Approximate values from a learned model (not simulated directly)

Task: estimate the ML-r2SCAN meta-GGA result for Sc6Cu6Sn2Rh5 [Immm].
Answer: elastic modulus c33 199 GPa